Estimates, from a fitted model

# ML-estimated band gap [eV]; ML-estimated formation enthalpy [eV/atom]
CdAg₂SnS₄ is 1.82 -0.43
Ga6MoPbSe12 is 1.82 -0.68
Mg₅Ge₂MoN₈ is 2.99 -0.82
CsK₄CuGe₂Cl₁₅ is 2.48 -1.60
LaBe3P3 is 0.45 -0.82
Si0.24Ge0.76 is 0.96 -0.04
Ce₀.₆La₀.₄P₂ is 0.66 -1.21
SrFeCo₂PO₈ is 1.75 -2.13
Pr₄Ge₃O₁₂ is 4.78 -3.03
SeF₆ is 6.77 -1.62
CsTa3Ag2Te13Se6 is 0.85 -0.37
CuGa₀.₈₃Al₀.₁₇O₂ is 2.60 -1.71
EuCu₂SiTe₄ is 1.33 -0.61
Zn1.33Co1.67O4 is 1.66 -1.51
BaNd₂MgO₅ is 4.76 -3.42
Eu₂VZnO₆ is 1.93 -2.90
V2Cd2ZnO8 is 2.92 -2.02
Rb₂Sr₃In₆O₁₃ is 3.31 -2.19
KI₀.₈Br₀.₂ is 5.96 -1.76
Cd₀.₇₁O₀.₅₅Ga₀.₂₉P₀.₄₅ is 1.45 -1.02
MnZn₂S₃ is 3.34 -1.02
TaAu₃Se₄ [P-43m] is 1.65 -0.34
K₂.₅Cs₀.₅SmCl₆ is 6.15 -2.43
Ba3In2Bi2Br2O8 is 2.93 -2.12